Neural-network predictions:

amorphous Ga0.15S0.85 / ML-r²SCAN+D3 (remark: a learned potential made the glass) / formation energy: -0.14 eV/atom